Surrogate-model predictions

## monoclinic HfO2 (P21/c), Li on Hf's site next to Lu on Hf's site
estimated HSE06 results
remark: shallow levels aren't counted
transition level below conduction band (+1/0): 5.18 eV